crystal	symmetry	method	ν$_d$
Cs$_3$Mg$_{10}$PaTeS$_{13}$	P-1, no. 2	ML-r2SCAN shifted to the HSE06 gap	14.9
Ba$_3$CdCl$_8$	I4/mmm, no. 139	ML-r2SCAN+rVV10 shifted to the HSE06 gap	42.8
Rb$_3$Nd(BO$_3$)$_2$	P-3m1, no. 164	ML-r2SCAN shifted to the HSE06 gap	52.8
C$_6$H$_6$FNO$_2$	P-1, no. 2	ML-r2SCAN+rVV10 shifted to the HSE06 gap	21.5
K2AsOF5	I4mm	ML-r2SCAN shifted to the HSE06 gap	79
C$_5$H$_6$PO$_7$V$_3$	P2$_1$, no. 4	ML-r2SCAN+rVV10 shifted to the HSE06 gap	13.1
LaNdO$_2$(CN$_2$)	P3m1, no. 156	ML-r2SCAN shifted to the HSE06 gap	32.9
Ca6N3HF2	P-3m1	ML-r2SCAN shifted to the HSE06 gap	10.5
RbPaSnO$_5$	C2/c, no. 15	ML-r2SCAN shifted to the HSE06 gap	37.1
Li$_2$YNpAl$_{24}$O$_{40}$	P2$_1$/c, no. 14	ML-r2SCAN shifted to the HSE06 gap + spin-orbit coupling	62.5
TmOF	P2$_1$2$_1$2$_1$, no. 19	ML-r2SCAN shifted to the HSE06 gap	65
Li$_{10}$Co$_2$Ge$_3$O$_{15}$	C2/c, no. 15	ML-r2SCAN shifted to the HSE06 gap	13.1